Compound & Functional & Remark & Formation energy E_f [eV per atom] \\
\hline
amorphous B65Cu22Si13 oxide & ML-r2SCAN+rVV10 & a learned potential made the glass & -2.36 \\
amorphous Sb56Sn44 oxide & ML-r2SCAN+rVV10 & a learned potential made the glass & -1.58 \\
amorphous Si₀.₅₃Ta₀.₃₂P₀.₁₅O₂.₂₃₅ & ML-r2SCAN+rVV10 & a learned potential made the glass & -2.86 \\
amorphous Ta₀.₉₄Te₀.₀₆O₂.₄₇ & ML-r2SCAN+rVV10 & a learned potential made the glass & -2.92 \\
amorphous Mo86W14 & ML-r2SCAN meta-GGA & a learned potential made the glass & 0.36 \\
amorphous La₀.₇₃Al₀.₂₇O₁.₅ & ML-r2SCAN+rVV10 & a learned potential made the glass & -3.59 \\
amorphous Ga₂₆La₄₂Se₃₂ & ML-r2SCAN+rVV10 & a learned potential made the glass & -1.33 \\
Ca₁₁Fe₄₁P₃₃Ti₁₅ glass & ML-r2SCAN meta-GGA & a learned potential made the glass & -0.49 \\